Estimates, from a fitted model

# ML-estimated band gap [eV]; ML-estimated melting point [K]; ML-estimated bulk modulus [GPa]; ML-estimated formation enthalpy [eV per atom]
EuAg<sub>2</sub>SiTe<sub>4</sub>, 1.35 1038 34.1 -0.61
Cu<sub>6</sub>PO<sub>5</sub>Cl, 2.59 1163 85 -1.08
Cs<sub>3</sub>Bi<sub>1.8</sub>Sb<sub>0.2</sub>Cl<sub>9</sub>, 3.04 930 13.8 -1.62
Rb3Y2Br9, 4.94 982 14.3 -2.17
Cu<sub>3</sub>PS<sub>2.55</sub>O<sub>0.45</sub>Se, 2.01 1064 77 -0.42
Mg<sub>0.8</sub>Co<sub>0.2</sub>Te, 2.02 1290 37.3 -0.84
Co<sub>0.99</sub>Ni<sub>0.01</sub>Bi<sub>2</sub>S<sub>4</sub> (#135), 0.82 1058 37.6 -0.40
Cc Na2ZnSn2Se6, 2.11 855 21.4 -0.74
KCl<sub>0.17</sub>Br<sub>0.83</sub>, 7.16 979 15.9 -2.07
LiAgS, 1.82 1156 54 -0.78
Na1.9Li0.1Zn2S3O12, 6.42 955 53 -1.81
InAl<sub>0.08</sub>Ga<sub>0.92</sub>P<sub>2</sub>, 1.97 1325 77 -0.43
Ba<sub>2</sub>CaAl<sub>2</sub>O<sub>6</sub>, 5.97 1901 104 -3.36
K<sub>3</sub>TiO<sub>3</sub>F, 4.65 1240 39.4 -2.71
BaBe<sub>2</sub>Bi<sub>2</sub>, 0.30 1288 43.5 -0.32
Sn<sub>2</sub>SbS<sub>1.7</sub>Se<sub>0.3</sub>I<sub>3</sub>, 1.57 676 20.3 -0.40
MgSb<sub>2</sub>S<sub>4</sub>, 1.68 914 28.4 -0.67
Dy<sub>2</sub>Sr<sub>0.97</sub>Ba<sub>0.03</sub>In<sub>2</sub>O<sub>7</sub>, 4.35 2157 155 -2.96
Si0.91Ge0.09Ru, 0.33 1951 212 -0.63
BSb0.3P0.7, 1.78 1877 152 -0.27
Cs<sub>2</sub>Cd<sub>3</sub>Ge<sub>2</sub>S<sub>8</sub>, 3.06 1140 24.8 -0.90
K<sub>2</sub>TaNaS<sub>4</sub>, 3.17 1036 18.1 -1.39
Zn<sub>0.95</sub>Cd<sub>0.05</sub>PSe<sub>3</sub>, 2.41 983 35.3 -0.42
WSO, 1.87 1798 99 -1.40
Br<sub>4</sub>ClNa<sub>9</sub>S<sub>3</sub>, 3.38 966 22.2 -1.56
Ba<sub>6</sub>Ga<sub>25</sub>Se<sub>27</sub>, 2.05 1211 37.5 -1.07
TbFO, 6.40 2425 140 -4.21
Er<sub>2</sub>Cd<sub>0.95</sub>Hg<sub>0.05</sub>S<sub>4</sub>, 2.41 1773 74 -1.87
Hg<sub>3</sub>Na<sub>2</sub>Se<sub>4</sub>, 1.47 920 30.3 -0.57
Ag<sub>2</sub>BaZrSe<sub>4</sub>, 1.56 1264 36.3 -1.19
K<sub>2</sub>SI<sub>6</sub> (#14), 1.56 681 13.7 -0.64
Tl<sub>3</sub>BiO<sub>3</sub>, 1.95 782 24.7 -0.86